Approximate values from a learned model for known or invented materials (not simulated directly)

In4ZrN4 in I4/m / ML-HSE06 / estimated E_g 0.0 eV